Estimates, from a fitted model

Columns: ML-estimated bulk modulus K [GPa]; ML-estimated Debye temperature Θ_D [kelvins]; ML-estimated atomic volume [Å³ per atom]
YCrSb3, 79 230 24
Sn7Ni3, 97 260 19.7
Ti0.02Hf0.98B2 (space group P6/mmm), 257 730 9.8
Cd2Sn, 45.9 180 26
In6O, 40.1 160 26
In0.4312Al0.1078Nb3Te4, 72 210 25
Nb3B, 222 450 14.8
Mg0.05Fe0.95Y2Se4, 61 240 25